Values estimated by a neural network for materials that may not exist (not calculations)

According to ML-r2SCAN shifted to the HSE06 gap, MgSc₂S₄ (magnesium scandium sulfide) (Pnma, No. 62) has an onset of direct absorption at 1 per μm of 3.2 eV.
According to ML-r2SCAN+rVV10 shifted to the HSE06 gap, Cs₂MnBr₄ (cesium manganese bromide) (I4/mmm, No. 139) has an onset of direct absorption at 1 per μm of 5.0 eV.
According to ML-r2SCAN shifted to the HSE06 gap, Ba₃ZnF₈ (barium zinc fluoride) (I4/mmm, No. 139) has an onset of direct absorption at 1 per μm of 8.2 eV.
According to ML-r2SCAN+rVV10 shifted to the HSE06 gap, BaHfVCuPS₈ (P-1, No. 2) has an onset of direct absorption at 1 per μm of 2.1 eV.
According to ML-r2SCAN+rVV10 shifted to the HSE06 gap, ordered Cs₀.₅Rb₀.₅SnSb (P3m1, No. 156) has an onset of direct absorption at 1 per μm of 0.9 eV.
At the ML-r2SCAN+rVV10 shifted to the HSE06 gap level, CsAgPtBr₆ (cesium silver platinum bromide) (P312, No. 149) shows an onset of direct absorption at 1 per μm of 2.3 eV.
According to ML-r2SCAN+U shifted to the HSE06 gap, Ca3Fe2Ta6O21 (C2/c) has an onset of direct absorption at 1 per μm of 4.1 eV.
At the ML-r2SCAN+rVV10 shifted to the HSE06 gap level, Li₆MoNiAs₄ (lithium molybdenum nickel arsenide) (I222, No. 23) shows an onset of direct absorption at 1 per μm of 1.1 eV.
At the ML-r2SCAN shifted to the HSE06 gap with spin–orbit coupling level, C₁₆H₃₆Br₈N₄O₄Ni₃ (P-1, No. 2) shows an onset of direct absorption at 1 per μm of 3.7 eV.
At the ML-r2SCAN shifted to the HSE06 gap level, Sn₂ZrF₁₁ (tin zirconium fluoride) (Ibam, No. 72) shows an onset of direct absorption at 1 per μm of 2.5 eV.
According to ML-r2SCAN+rVV10 shifted to the HSE06 gap, CdAl₄As₄Se (C2/m, No. 12) has an onset of direct absorption at 1 per μm of 2.7 eV.
According to ML-r2SCAN shifted to the HSE06 gap, Cs₂ZnH₆ (cesium zinc hydride) (Fm-3m, No. 225) has an onset of direct absorption at 1 per μm of 4.2 eV.
According to ML-r2SCAN shifted to the HSE06 gap, K₂GeO₃ (P2₁/c, No. 14) has an onset of direct absorption at 1 per μm of 5.4 eV.
At the ML-r2SCAN shifted to the HSE06 gap level, Sr₄HfN₄ (strontium hafnium nitride) (P-1, No. 2) shows an onset of direct absorption at 1 per μm of 2.4 eV.
According to ML-r2SCAN+rVV10 shifted to the HSE06 gap, AcGdO₃ (actinium gadolinium oxide) (R-3, No. 148) has an onset of direct absorption at 1 per μm of 5.4 eV.
According to ML-r2SCAN+rVV10 shifted to the HSE06 gap, C₁₂H₁₂Cl₂K₂O₃ (P-1, No. 2) has an onset of direct absorption at 1 per μm of 4.9 eV.
According to ML-r2SCAN+rVV10 shifted to the HSE06 gap, Ra2Te2H14N2O23 (P-3m1) has an onset of direct absorption at 1 per μm of 5.9 eV.
According to ML-r2SCAN shifted to the HSE06 gap, Sc₃AsO₇ (P422, No. 89) has an onset of direct absorption at 1 per μm of 5.5 eV.
At the ML-r2SCAN+rVV10 shifted to the HSE06 gap level, Cs₃K₃SrBr₈ (cesium potassium strontium bromide) (P6₃mc, No. 186) shows an onset of direct absorption at 1 per μm of 5.6 eV.
According to ML-r2SCAN shifted to the HSE06 gap, ScNbO₄ (scandium niobium oxide) (P2₁/c, No. 14) has an onset of direct absorption at 1 per μm of 4.3 eV.
At the ML-r2SCAN shifted to the HSE06 gap level, MgGa2S4 (I-4) shows an onset of direct absorption at 1 per μm of 4.0 eV.
According to ML-r2SCAN shifted to the HSE06 gap, Ba₄Hf₃O₁₀ (barium hafnium oxide) (Cmce, No. 64) has an onset of direct absorption at 1 per μm of 5.7 eV.
According to ML-r2SCAN+U shifted to the HSE06 gap, NaMo2O2(PO4)(P2O7) (P21/c) has an onset of direct absorption at 1 per μm of 3.3 eV.
At the ML-r2SCAN+rVV10 shifted to the HSE06 gap level, RbPaBr₄ (rubidium protactinium bromide) (Ccc2, No. 37) shows an onset of direct absorption at 1 per μm of 1.0 eV.